Estimates for ideal, clean interfaces

With surrogate r²SCAN+rVV10, we obtain for MoO2(001) (P4_2/mnm) deposited on TiS3(001) (P2_1/m) (remark: this method failed a lab check: work of separation) a separation work of 0.84 J/m^2.
Calculations on WC(11-20) (P-6m2) deposited on IrGe(011) (Pnma) with surrogate r²SCAN+rVV10 yield a separation work of 3.34 J/m^2.
Calculations on TiSe(10-10) (P6_3/mmc) deposited on Na2Se(110) (Fm-3m) with surrogate r²SCAN+rVV10 (remark: this method failed a lab check: work of separation) yield a separation work of 0.73 J/m^2.
Calculations on CuMnAs(001) (P4/nmm) deposited on WC(11-20) (P-6m2) with surrogate r²SCAN+rVV10 yield a separation work of 3.65 J/m^2.
With surrogate r²SCAN+rVV10, we obtain for Pm-3n V3Ge(100) on Fm-3m HoTe(100) a separation work of 1.84 J/m^2.
With surrogate r²SCAN+rVV10, we obtain for MoS2(0001) (P6_3/mmc) deposited on PbF2(111) (Fm-3m) a separation work of 0.29 J/m^2.
Calculations on TaB2(10-11) (P6/mmm) deposited on NbRu(101) (P4/mmm) with surrogate r²SCAN+rVV10 yield a separation work of 4.05 J/m^2.
With surrogate r²SCAN+rVV10, we obtain for TiAl(001) (P4/mmm) deposited on CsN3(110) (I4/mcm) (remark: this method failed a lab check: work of separation) a separation work of 0.3 J/m^2.